Estimated by a model fitted to DFT

When Fm-3m ErAs(100) on Im-3m Na(110) is calculated with ML-estimated r2SCAN+rVV10, the work of separation W_sep is 0.71 J/m².

When a ThIr₅(112̄1)/Ni₃C(011̄2) stack is calculated with ML-estimated r2SCAN+rVV10, the work of separation W_sep is 4.6 J/m².